Task: estimate the ML-r²SCAN result for In and Ba on each other's sites in Ba3In11 (Immm) (charge: 0).
Answer: antisite pair formation energy (nearby sites) 1.5 eV

Task: estimate the ML-r²SCAN result for Al/Co site exchange in Nd2Co3Al9 (#63) (charge: 0).
Answer: antisite pair formation energy (nearby sites) 1.1 eV

Q: What does ML-r²SCAN give for Sr and Nb on each other's sites in SrNb2O6 (Pbcn) (charge: 0)?
A: The antisite pair formation energy (nearby sites) is 3.5 eV.

Q: What does ML-r2SCAN+rVV10 give for Ni/Te site exchange in Ni3Te4 (#220) (charge: 0)?
A: The antisite pair formation energy (nearby sites) is 3.2 eV.

Q: What does ML-r²SCAN give for Mo/W site exchange in ordered W0.5Mo0.5Se3 (#38) (charge: 0)?
A: The antisite pair formation energy (nearby sites) is 0.0 eV.

Task: estimate the ML-r²SCAN result for Ge/Al site exchange in Al4GeS4 (#205) (charge: 0).
Answer: antisite pair formation energy (nearby sites) 2.0 eV

Q: What does ML-r²SCAN give for In/La site exchange in La3In5 (#63) (charge: 0)?
A: The antisite pair formation energy (nearby sites) is 1.9 eV.

Q: What does ML-r2SCAN+rVV10 give for Se and Pu on each other's sites in Pu5Se7 (C2/m) (charge: 0)?
A: The antisite pair formation energy (nearby sites) is 5.4 eV.